Properties predicted by machine learning.

Calculations on Sc7V8TcO32 (C2) with ML-PBE0 yield an estimated band gap of 2.84 eV. With ML-hybrid DFT (HSE06), we obtain for NbCuAgIrF12 (P4_2/mcm) an estimated band gap of 2.11 eV. With ML-hybrid DFT (HSE06), we obtain for Si2Hg6GeTe12 (I-42m) an estimated band gap of 0.86 eV. Calculations on PtGaBi (F-43m) with ML-hybrid DFT (HSE06) yield an estimated band gap of 0.00 eV. Calculations on H11C10S2N4 (P-1) with ML-hybrid DFT (HSE06) yield an estimated band gap of 2.91 eV. With ML-hybrid DFT (HSE06), we obtain for Rb2CeAsTe4 (P2/m) an estimated band gap of 1.60 eV. Calculations on Ca4B2ON4 (Cmce) with ML-hybrid DFT (HSE06) yield an estimated band gap of 4.09 eV. Calculations on AcTiAgH (P3m1) with ML-hybrid DFT (HSE06) yield an estimated band gap of 0.00 eV. Calculations on AlICl2 (Immm) with ML-hybrid DFT (HSE06) yield an estimated band gap of 4.02 eV. With ML-HSE06+D3, we obtain for RuGeO3 (Pmma) an estimated band gap of 1.00 eV. With ML-hybrid DFT (HSE06), we obtain for Cr3Ga24MoO48 (R-3) an estimated band gap of 2.24 eV. Calculations on NaTlPo (P4/nmm) with ML-hybrid DFT (HSE06) yield an estimated band gap of 1.06 eV. With ML-hybrid DFT (HSE06), we obtain for NbOI3 (Pna21) an estimated band gap of 1.92 eV. With ML-hybrid DFT (HSE06), we obtain for Ni4AgPN2O12 (R-3m) an estimated band gap of 3.64 eV. Calculations on CaBe2Ge2-type PrNi2As2 with ML-hybrid DFT (HSE06) (remark: 4f levels left out) yield an estimated band gap of 0.00 eV. With ML-hybrid DFT (HSE06), we obtain for Sc4Te3 (Cmmm) an estimated band gap of 0.00 eV. With ML-hybrid DFT (HSE06), we obtain for AlV2Zn2CrF15 (R3) an estimated band gap of 3.03 eV. Calculations on Sc2MnCrGe2S8 (P3m1) with ML-hybrid DFT (HSE06) yield an estimated band gap of 0.84 eV. With ML-hybrid DFT (HSE06), we obtain for Na3SnH7 (P41212) an estimated band gap of 3.99 eV. Calculations on AsF3 (R3m) with ML-hybrid DFT (HSE06) yield an estimated band gap of 6.97 eV. With ML-hybrid DFT (HSE06), we obtain for Ni3HfTi2S9 (P6_3/mmc) an estimated band gap of 0.58 eV. Calculations on Ni24Ge5Sb4 (Pmm2) with ML-hybrid DFT (HSE06) yield an estimated band gap of 0.00 eV. Calculations on Ca5Zn2Cd4Pb4S15 (P1) with ML-hybrid DFT (HSE06) yield an estimated band gap of 2.57 eV. Calculations on W2GeO5 (Cmcm) with ML-hybrid DFT (HSE06) yield an estimated band gap of 0.52 eV. With ML-hybrid DFT (HSE06), we obtain for AgSbO2(OH)2 (P21/c) an estimated band gap of 2.23 eV. Calculations on CeHo2Si3I9 (P2_1/c) with ML-hybrid DFT (HSE06) (remark: 4f levels left out) yield an estimated band gap of 1.60 eV. With ML-hybrid DFT (HSE06), we obtain for Zn2InAlS5 (P3m1) an estimated band gap of 1.86 eV. Calculations on Mn5SiB2 (I4/mcm) with ML-hybrid DFT (HSE06) yield an estimated band gap of 0.00 eV. With ML-hybrid DFT (HSE06), we obtain for WPtP8 (R-3) an estimated band gap of 0.00 eV. With ML-hybrid DFT (HSE06), we obtain for LiGeAlS4 (I-4) an estimated band gap of 3.88 eV. With ML-G0W0 with spin-orbit coupling, we obtain for Se7O6F30 (P2/c) an estimated band gap of 8.17 eV. With ML-G0W0 with spin-orbit coupling, we obtain for LiBa2Sr2CeCd4As7 (R3m) an estimated band gap of 0.95 eV.